# Output of a DFT surrogate (not simulated directly)

We ran ML-r2SCAN+rVV10 on AgCuCa2Sb2 (space group P1, #1) and found that its me* is 0.46 m₀.